Wherever a method is named below, the value is a machine-learned estimate of what it would give, not a calculation or measurement. Some random noise has been added.

This section concerns Zn in an interstitial position adjacent to substitutional Te (Zn_{i}–Te_{Si}) in diamond cubic silicon, whose pairing energy for neutral defects (> 0 is attractive) in ML-predicted HSE06 hybrid DFT is about 0.0 eV.
The short answer is that the ML-predicted HSE06 hybrid DFT total neutral-cluster binding energy for the vacancy-dopant cluster Sn2Mg2V in diamond cubic elemental silicon (Fd-3m) is about 5.46 eV.
We consider a Ca-for-Ge substitution complexed with a Pt-for-Si substitution in zinc-blende Si0.5Ge0.5 (F-43m, long-range-ordered alloy), for which the ML-predicted HSE06 hybrid DFT binding energy (positive if they attract) (between neutral defects) is about 2.0 eV.
The predicted binding energy (positive = bound) for neutral defects for an iron interstitial complexed with a vanadium interstitial in diamond-cubic germanium, using ML-predicted HSE06 hybrid DFT, is about 1.9 eV.
Density functional theory with ML-predicted HSE06 hybrid DFT puts the binding energy (isolated defects minus complex) for neutral defects for Br on Ge's site next to interstitial vanadium in diamond-cubic Ge (Fd-3m) at 2.16 eV.
ML-predicted HSE06 hybrid DFT | the complex formed when an interstitial Nb atom joins the SbV cluster in silicon (remark: all defects neutral) | stepwise interstitial binding energy | 2.91 eV
With the ML-predicted HSE06 hybrid DFT functional, the binding energy of the added interstitial for the H interstitial added to the vacancy-dopant cluster Si2V in germanium (remark: all defects neutral) works out to about 2.07 eV.
Question: For the C interstitial held at a cluster of four C substituted next to a vacancy in diamond cubic Si, what is the trapping energy (energy released when the neutral cluster binds one more neutral interstitial) in ML-predicted HSE06 hybrid DFT? Answer: 3.1 eV.
